Output of a DFT surrogate.

Q: What does ML-r²SCAN give for tetragonal SeNi6Si (space group P4/mmm)?
A: The rigidity modulus is 77 GPa.

Task: estimate the ML-r²SCAN result for the (100) surface of SrS (space group Fm-3m).
Answer: ionisation energy 4.75 eV

Q: What does ML-r²SCAN give for a single yttrium impurity atom in α-Cr?
A: The ΔH_sol (elemental solute reference) is 3.23 eV.

Q: What does ML-r2SCAN+rVV10 with HSE06 band edges give for V_Na in orthorhombic Na4Al2Sn2Te2Se9 (space group Cmc21) (in the growth regime where the defect forms most readily) (remark: further charges may be stable)?
A: The formation energy (EF = Eg/2) is 0.39 eV.

Task: estimate the ML-r2SCAN+rVV10 with HSE06 band edges result for SrGa4O7(110) [C2/c] contacted by PdHg(111) [P4/mmm] (remark: this method failed a lab check).
Answer: Schottky barrier Φn 1.52 eV

Task: estimate the ML-r²SCAN result for tetragonal La2HfAl4Ga6Ni2 (space group I4/mmm).
Answer: predicted energy band gap 0.00 eV

Task: estimate the ML-r2SCAN with HSE06 band edges result for Mg_Cr in orthorhombic Mg2GaCrN4 (space group Pmn21) (remark: further charges may be stable).
Answer: (0/+) donor level above the valence band 0.66 eV

Task: estimate the ML-r²SCAN result for monoclinic PtAuSn6 (space group C2/m).
Answer: predicted energy band gap 0.00 eV

Q: What does ML-r²SCAN give for tetragonal SiCo3 (space group P4/nmm)?
A: The rigidity modulus is 111 GPa.

Q: What does ML-r²SCAN give for rhombohedral ScHfAgAl3 (space group R-3m)?
A: The compression modulus is 113 GPa.

Task: estimate the ML-r2SCAN+rVV10 with HSE06 band edges result for a GdGaO3(100) [Pnma]/HfZrO4(001) [P-1] [baddeleyite (001)] junction (remark: 4f levels left out).
Answer: valence band offset Ev(GdGaO3) − Ev(HfZrO4) -0.38 eV

Q: What does ML-r²SCAN give for the hexagonal ordered BaPdSb0.5As0.5(11-21) surface (space group P-6m2)?
A: The workfunction is 3.37 eV.

Q: What does ML-r²SCAN give for monoclinic Rb2C2F (space group C2/m)?
A: The hole mass is 3.8 m0.

Task: estimate the ML-r2SCAN with hybrid band edges result for a-CaO/GaN (remark: a learned potential made the glass; this method failed a lab check).
Answer: electron barrier height 1.04 eV

Task: estimate the ML-HSE06 result for monoclinic TlInS2 (space group Pm).
Answer: high-frequency dielectric constant 7.30

Task: estimate the ML-r2SCAN and HSE06 result for monoclinic Cu2MoO5 (space group C2/m).
Answer: high-frequency dielectric constant 4.01

Q: What does ML-r²SCAN give for trigonal V14Nb31N48 (space group P-31m)?
A: The E_f is -1.27 eV per atom.

Q: What does ML-r²SCAN give for tetragonal Sc6Ta9Ru10C10 (space group P4/mmm)?
A: The predicted energy band gap is 0.00 eV.

Task: estimate the ML-HSE06 result for monoclinic SbBO3 (space group C2/c).
Answer: predicted energy band gap 4.52 eV

Task: estimate the ML-r²SCAN result for monoclinic ScHf2N (space group P2/m).
Answer: electron-phonon resistivity at 300 K 53 uOhm cm

Q: What does ML-r²SCAN give for Y5ZrGe3Se3 (space group Cm)?
A: The E_f is -1.54 eV per atom.

Q: What does ML-r2SCAN+rVV10 give for TaP2I2 (2L) (remark: this method failed a lab check)?
A: The interlayer separation energy is 0.246 J/m2.

Task: estimate the ML-r2SCAN+rVV10 result for V_S^0 in tetragonal Ra12La3Ge2As7S14 (space group I4/m) (sulfur-rich environment).
Answer: defect formation enthalpy ΔHf 4.03 eV

Task: estimate the ML-r2SCAN+rVV10 result for orthorhombic K4AtBr3 (space group Cmmm).
Answer: average electron effective mass 0.35 m0